Estimates, from a fitted model

# ML-estimated highest optical mode frequency [cm⁻¹]; ML-estimated total thermal conductivity [W/(m K)]; ML-estimated enthalpy of formation [eV atom⁻¹]
Cs2CaCl4 241 1.0 -2.6
Sr(HO)2 3942 8 -2.0
La2HfCuO6 687 2.9 -3.2
Sn2In2O7 771 4.4 -1.9
Zr3MgC 552 18 -0.52
Ho7In 147 5.9 -0.23
Cs2.22K0.78Sb2Cl9 313 0.36 -1.6
Ca2Cu(FO)2 609 5.7 -3.0